# Surrogate-model predictions

[ML-r2SCAN+rVV10] Au(111) on B-ended HfB2(0001) (aluminium diboride structure) (remark: this method failed a lab check): work of separation = 2.84 J m-2
[ML-r2SCAN+rVV10] Pt(111) on top of LaInO3(100) (orthorhombic perovskite type) (remark: this method failed a lab check): work of separation = 1.67 J m-2